These calculated values have been blurred a little, so none is exact.

For vacancy-assisted diffusion of substitutional N on P sites in InP (indium phosphide) (charge state -1), the approximate r²SCAN highest saddle-point energy for solute jumps is about 1.9 eV.
Our approximate r²SCAN+rVV10 with HSE06 band edges estimate of the hole barrier from the bottom layer into the top layer for a vertical BiTeBr/PtSe2 heterostructure of monolayers (remark: this method failed a lab check: barrier for holes) is 1.01 eV.
Estimated φ_Bn for a Zr3Al3C5(0001)/InGaAs2(112) [zincblende (110)] stack (remark: this method failed a lab check: a barrier's change between two metals on one substrate) (approximate r²SCAN+rVV10 with HSE06 band edges): about 0.54 eV.
Approximate r²SCAN with HSE06 band edges | V3Sb on ZnO(000-1) (remark: this method failed its lab check) | φ_Bp | about 1.60 eV
The migration energy along [0 1 0] obtained with approximate HSE06 for interstitial Co diffusion in InGaZnO4 (IGZO) (P2/m, ordered crystalline, charge state +2, unpaired electrons: 3) is 0.45 eV.
We report the approximate r²SCAN+rVV10 with HSE06 band edges hole barrier from the film into the substrate for SrCaSn(101) on top of ZnGeN2(100) as about 1.66 eV.
At the approximate r²SCAN+rVV10 with HSE06 band edges level, the hole barrier from the bottom layer into the top layer for a vertical BiTeI/MoS2 heterostructure of monolayers (remark: this method failed a lab check: barrier for holes) is about 0.0 eV.
When the Cu_i–C_O center in monoclinic hafnium oxide (P21/c) (remark: a level of C_O–Cu_i may be missing) is treated with approximate HSE06, the charge-state transition level (0/1-) referenced to the VBM is 2.70 eV.
At the approximate r²SCAN level, the segregation energy E_seg from the Si0.5Ge0.5 interior for C in place of Ge or Si at the interface of Si0.5Ge0.5 on Si(001) (1.69×10¹⁴ per cm²) (remark: the alloy is an ordered stand-in) is -0.2 eV.
The approximate r²SCAN+rVV10 with HSE06 band edges electron barrier from the substrate into the film for Cm B4C(010) on I-42d CuPN2(101) is about 0.38 eV.
With the approximate r²SCAN+rVV10 with HSE06 band edges functional, the hole barrier from the film into the substrate for orthorhombic perovskite BaTiO3(100) on top of SrO2(001) works out to about 0.4 eV.
Within the approximate HSE06 + spin-orbit coupling approximation, the electron barrier from the first layer into the second layer for MgSe/Zn0.9375Mg0.0625Se0.25Te0.75, pseudomorphic on InP(001) takes the value 0.34 eV.
According to approximate r²SCAN, the upper bound on the 3D migration barrier for interstitial Co diffusion in BeO (beryllium oxide) (P63mc, wurtzite, charge state 0, unpaired electrons: 1) equals about 1.9 eV.
